# Surrogate-model predictions for real and hypothetical materials

ML-r²SCAN run on SnCu2GeS4 [#5] finished: modulus of rigidity (G) = 23 GPa
ML-r²SCAN run on crystalline Nb3RuN4 electrode on ZrO2 (remark: a learned potential made the glass) finished: unrelaxed work of adhesion = 2.3 J m⁻²
ML-HSE06 + spin-orbit coupling run on In0.1875Al0.25Ga0.5625P/GaAs0.625P0.375 on GaP(001) (remark: this method failed a lab check) finished: valence band discontinuity ΔE_v (positive if higher in the first layer) = -0.5 eV
an ML model of a learned potential run on amorphous Si9Sb5Se63Te23 finished: density (d) = 4.5 g/cm^3
ML-r2SCAN+rVV10 with HSE06 band edges run on ZrS3(001)/SiO2(101) (P41212) interface, lattice match 2 finished: valence band discontinuity ΔE_v (positive if higher in the film) = 2.7 eV
ML-DD-RSH-CAM run on K2GdScS4 [#10], V_{S} (remark: further charges may be stable) finished: (+/0) level relative to the valence band maximum = 3.2 eV
ML-r²SCAN run on Mg4Zn2C [#141] finished: modulus of rigidity (G) = 44 GPa
ML-r²SCAN run on ScGa/InGaP2(001) finished: interface energy = -0.7 J m⁻²
ML-r²SCAN run on Hf2GeSc2 (10-12) [#194] finished: vacuum work function = 3.5 eV
ML-HSE run on Lu2Pd3S6 (321) [#229], from the bulk band edges finished: ionization energy = 6.3 eV
ML-r2SCAN+rVV10 run on P63/mmc MoTe2(0001) on Pnma CuSbS2(001) (remark: this method failed a lab check) finished: work of separation per unit area = 0.3 J m⁻²
ML-r2SCAN+rVV10 run on amorphous Zn70Sr25Ga5 oxide (remark: a learned potential made the glass) finished: Young's modulus = 73 GPa